Machine-learning estimates, not calculations

At the ML-estimated HSE06 level, a Na atom occupying an In site beside Na in place of one In atom in zinc-blende InP (space group F-43m) shows a neutral binding energy of 0.86 eV. At the estimated HSE06 level, substitutional C on the Al sublattice next to interstitial Na in θ-Al2O3 shows an energy gain upon C_Al(-2) + Na_i(+1) → C_Al–Na_i(-1) of 2.3 eV. According to estimated HSE06, the F_O-Mn_i pair in α-SnO (space group P4/nmm) has a binding energy (positive if they attract) (Fermi level at the conduction band's bottom) of -0.14 eV. At the surrogate HSE06 level, a complex of an extra, interstitial C atom and a F interstitial in monoclinic HfO2 (space group P21/c) (remark: shallow levels aren't counted) shows a -3/-4 level below the conduction band minimum of 0.07 eV. According to ML-HSE06, a complex of a Li atom occupying a Be site and a Sc_Be substitution in wurtzite BeO has a binding energy (positive if they attract) (Li_Be(0) + Sc_Be(+1) → Li_Be–Sc_Be(+1)) of 0.28 eV. According to ML-predicted HSE06, the Nb_Ti substitutional defect adjacent to the In-on-Ti substitution in anatase TiO2 (space group I41/amd) (remark: shallow levels aren't counted) has a CBM-referenced depth of ε(+2/+1) of 3.03 eV. According to surrogate HSE06, Mg in place of one Zn atom paired with Ni substituting for Zn in zinc-blende ZnSe (space group F-43m) has an association energy for Mg_Zn(0) + Ni_Zn(-1) → Mg_Zn–Ni_Zn(-1) of 0.07 eV. At the ML-predicted HSE06 level, W in place of one Ga atom next to a Ga atom at an interstitial site in zinc-blende GaAs shows a binding energy (positive if they attract) (Fermi level at the valence band's top) of -0.85 eV. At the surrogate HSE06 level, the 1NN complex of one N atom in place of a host S atom with a single C atom replacing S in zinc-blende ZnS shows a defect-pair binding energy for C_S(+2) + N_S(-1) → C_S–N_S(+1) of 1.98 eV. According to ML-HSE06, the interstitial Zn atom [+2] in diamond has a migration energy of 1.27 eV. According to ML-predicted HSE06, the V_O defect directly beside the N interstitial in α-quartz SiO2 has a binding energy (positive if they attract) (v_O(+2) + N_i(0) → v_O–N_i(+2)) of 2.11 eV. According to ML-estimated HSE06, Ge occupying one Ga site next to F substituting for Sb in zinc-blende GaSb (remark: shallow levels aren't counted) has a ε(+1/-1) − E_V of 0.42 eV. At the surrogate r2SCAN level, interstitial In, q = +1 in bulk 2H-WSe2 shows a rate-limiting migration barrier of 1.58 eV. According to ML-estimated r2SCAN, the +3 state of Al on interstitial sites in ZrO2 (space group P42/nmc) (tetragonal) has a migration barrier of 2.14 eV. At the estimated HSE06 level, C replacing an Al atom next to N replacing an O atom in rhombohedral LaAlO3 (remark: shallow levels aren't counted) shows an energy of the +6/+5 transition below the conduction band bottom of 5.19 eV. According to ML-HSE06, one Te atom in place of a host Si atom and Cr substituting for Si on neighbouring sites in silicon has a binding energy of the +2 complex of 0.91 eV. According to ML-HSE06, a lanthanum atom occupying a zinc site paired with a vacant zinc site in wurtzite ZnO (space group P63mc) (remark: shallow levels aren't counted) has a ε(0/-1) − E_V of 0.78 eV. According to ML-predicted HSE06, Ca on Ga's site next to interstitial K in β-Ga2O3 has a binding energy in the neutral charge state of 4.02 eV. At the estimated HSE06 level, Ca on In's site next to Zr on In's site in bixbyite In2O3 (space group Ia-3) shows a binding energy (positive if they attract) (Ca_In(-1) + Zr_In(+1) → Ca_In–Zr_In(0)) of 0.54 eV. At the ML-estimated HSE06 level, iron on the aluminum site next to lanthanum replacing an aluminum atom in wurtzite AlN shows a binding energy (positive if they attract) (Fe_Al(0) + La_Al(0) → Fe_Al–La_Al(0)) of 0.2 eV. According to estimated HSE06, substitutional fluorine on the arsenic sublattice paired with titanium substituting for aluminum in cubic AlAs (remark: shallow levels aren't counted) has a E_C − ε(+1/0) of 0.9 eV. At the estimated HSE06 level, the nearest-neighbour configuration of S occupying one N site and the Si vacancy in orthorhombic Si2N2O shows a binding energy (positive if they attract) (S_N(+1) + v_Si(-4) → S_N–v_Si(-3)) of 4.69 eV. At the ML-r2SCAN level, vacancy-assisted Sb on Zn sites (with V_Zn) [+1] in ZnTe (zinc-blende) shows a migration barrier of 1.68 eV. According to surrogate HSE06, the 1NN complex of the Cl_C substitutional defect with one H atom in an interstitial position in 3C-SiC (space group F-43m) has an association energy for Cl_C(+1) + H_i(-1) → Cl_C–H_i(0) of 1.48 eV. According to ML-predicted HSE06, F on the N sublattice in the first coordination shell of the Te-on-N substitution in wurtzite GaN has a binding energy (positive if they attract) (Fermi level at the conduction band's bottom) of 1 eV. At the estimated r2SCAN level, interstitial Ca, q = +2 in InGaZnO4 (ordered crystalline) shows a hopping barrier for long-range diffusion of 1.1 eV. At the ML-predicted HSE06 level, I on N's site next to Mg on B's site in h-BN (space group P63/mmc) shows a fixed-charge binding energy (q = -1) of 1.41 eV. According to ML-estimated HSE06, substitutional In on the Zr site and Li at an interstitial site side by side in Hf0.5Zr0.5O2 in hafnia's polar orthorhombic form, with Hf and Zr in alternate (001) planes (remark: shallow levels aren't counted) has an energy of the +1/0 transition below the conduction band bottom of 5.09 eV. At the ML-DFT-HSE06 level, a Li interstitial paired with a vanadium interstitial in germanium-I (remark: shallow levels aren't counted) shows a transition level above valence band (+2/+1) of 0.33 eV. According to ML-estimated HSE06, the Ti_Mg-Li_i pair in MgO (space group Fm-3m) has a charge-conserving binding energy for Ti_Mg(+2) + Li_i(+1) → Ti_Mg–Li_i(+3) of -0.82 eV. At the surrogate r2SCAN level, interstitial H diffusion in Pt (space group Fm-3m) (fcc) shows a migration barrier of 0.58 eV. At the ML-HSE06 level, Zn at a Zr site beside Mg on the Si site in zircon (ZrSiO4) shows a fixed-charge binding energy for Mg_Si(0) + Zn_Zr(-1) → Mg_Si–Zn_Zr(-1) of 1.33 eV.